Estimates for ideal, clean interfaces

With ML-estimated r2SCAN+rVV10, we obtain for LuRh₂ (100) [Fd-3m] on top of Bi₂Ir₂O₇ (100) [Fd-3m] a work of separation of 4.54 J/m².

With ML-estimated r2SCAN+rVV10, we obtain for NbP (001) [I4₁md] on top of Ca₂Si (100) [Pnma] (remark: this method failed a lab check: work of separation) a work of separation of 1.96 J/m².

Calculations on the HfO₂ (−111) (baddeleyite type)–Na (110) interface with ML-estimated r2SCAN+rVV10 (remark: this method failed a lab check: a work of adhesion's change between two substrates) yield a work of separation of 0.62 J/m².

Calculations on TaB₂ (10-11) [P6/mmm] on top of Co (10-11) [P6₃/mmc] with ML-estimated r2SCAN+rVV10 yield a work of separation of 3.93 J/m².

With ML-estimated r2SCAN+rVV10, we obtain for I4/mmm In(110) on P-4m2 HgCdTe2(100) [zincblende (110)] (remark: this method failed a lab check: work of separation) a work of separation of 0.62 J/m².

With ML-estimated r2SCAN+rVV10, we obtain for ZrRh₃ (100) [Pm-3m] on top of BN (0001) [P6₃/mmc] (remark: this method failed a lab check: work of separation) a work of separation of 0.88 J/m².

With ML-estimated r2SCAN+rVV10, we obtain for NdPdBi (110) [F-43m] on top of BaSiF₆ (10-10) [R-3m] a work of separation of 0.62 J/m².

Calculations on VIr₃ (100) [Pm-3m] on top of Na₃AgO₂ (001) [Ibam] with ML-estimated r2SCAN+rVV10 (remark: this method failed a lab check: work of separation) yield a work of separation of 1.99 J/m².

With ML-estimated r2SCAN+rVV10, we obtain for Cu3Au(111) on YB2(10−11) (aluminium diboride structure) (remark: this method has passed no lab check, and failed one on pairs that react) a work of separation of 2.8 J/m².

With ML-estimated r2SCAN+rVV10, we obtain for YCu₅ (0001) [P6/mmm] on top of Ir₂P (111) [Fm-3m] a work of separation of 3.54 J/m².

Calculations on Ag (100) [Fm-3m] on top of CrB (021) [Cmcm] with ML-estimated r2SCAN+rVV10 yield a work of separation of 2.78 J/m².

Calculations on Ca₃Ti₂O₇ (100) [Cmc2₁] on top of LaAlO₃ (110) [Pm-3m] with ML-estimated r2SCAN+rVV10 yield a work of separation of 1.14 J/m².

Calculations on Pa (110) [I4/mmm] on top of ScPdSb (110) [F-43m] with ML-estimated r2SCAN+rVV10 (remark: this method failed a lab check: work of separation) yield a work of separation of 2.56 J/m².

With ML-estimated r2SCAN+rVV10, we obtain for TaS₂ (0001) [P6₃/mmc] on top of FeSe₂ (010) [Pnnm] (remark: this method failed a lab check: work of separation) a work of separation of 0.39 J/m².

Calculations on Ti (0001) [P6₃/mmc] on top of AgAlSe₂ (103) [I-42d] with ML-estimated r2SCAN+rVV10 (remark: this method failed a lab check: work of separation) yield a work of separation of 2.82 J/m².

With ML-estimated r2SCAN+rVV10, we obtain for HfB₂ (0001) [P6/mmm] on top of PbTe (111) [Fm-3m] (remark: this method failed a lab check: work of separation) a work of separation of 2.57 J/m².

Calculations on Pm-3m CsHgF3(110) on Ibam Ba2ZnAs2(010) with ML-estimated r2SCAN+rVV10 yield a work of separation of 1.55 J/m².

Calculations on MgTe (11-20) [P6₃mc] on top of ZnSb (100) [Pbca] with ML-estimated r2SCAN+rVV10 yield a work of separation of 0.43 J/m².

Calculations on Pm-3m Cu3Au(110) on R-3m RbLuO2(10-14) with ML-estimated r2SCAN+rVV10 (remark: this method failed a lab check: work of separation) yield a work of separation of 1.13 J/m².

With ML-estimated r2SCAN+rVV10, we obtain for the rutile-structured IrO₂ (110)–K (110) interface (remark: this method has passed no lab check, and failed one on pairs that react) a work of separation of 1.7 J/m².

With ML-estimated r2SCAN+rVV10, we obtain for R3m MoS2(0001) on P3121 GaPO4(10-10) a work of separation of 0.18 J/m².

With ML-estimated r2SCAN+rVV10, we obtain for Ti₃AlC (100) [Pm-3m] on top of Cu₂ZnGeTe₄ (001) [I-4] (remark: this method failed a lab check: work of separation) a work of separation of 2.4 J/m².

With ML-estimated r2SCAN+rVV10, we obtain for P-31m CdAs2O6(10-12) on P41212 SiO2(001) a work of separation of 2.36 J/m².

With ML-estimated r2SCAN+rVV10, we obtain for K(110) on ScN(001) (rock salt structure) (remark: this method failed its lab check) a work of separation of 0.44 J/m².

With ML-estimated r2SCAN+rVV10, we obtain for Ti(0001) on RhSi(001) (FeSi structure) (remark: this method has passed no lab check, and failed one on pairs that react) a work of separation of 4.33 J/m².

With ML-estimated r2SCAN+rVV10, we obtain for F-43m GaSb(100) on Immm RbO(001) a work of separation of 0.33 J/m².

Calculations on Sn (110) [I4₁/amd] on top of ZnSe (100) [F-43m] with ML-estimated r2SCAN+rVV10 (remark: this method failed a lab check: work of separation) yield a work of separation of 0.83 J/m².

With ML-estimated r2SCAN+rVV10, we obtain for Ba₃P₂O₈ (0001) [R-3m] on top of BeSiN₂ (100) [Pna2₁] a work of separation of 1.46 J/m².

With ML-estimated r2SCAN+rVV10, we obtain for Ni₃Sn₄ (100) [C2/m] on top of ZrTe (11-20) [P-6m2] a work of separation of 1.92 J/m².

With ML-estimated r2SCAN+rVV10, we obtain for Cu₂GeTe₃ (010) [Imm2] on top of Pt (111) [Fm-3m] a work of separation of 1.95 J/m².

With ML-estimated r2SCAN+rVV10, we obtain for the orthorhombic perovskite-structured SrSnO₃ (001)–Ni (001) interface (remark: this method failed a lab check: a work of adhesion's change between two substrates) a work of separation of 2.3 J/m².

With ML-estimated r2SCAN+rVV10, we obtain for P6/mmm MgB2(10-11) on Fm-3m KCl(100) (remark: this method failed a lab check: work of separation) a work of separation of 0.42 J/m².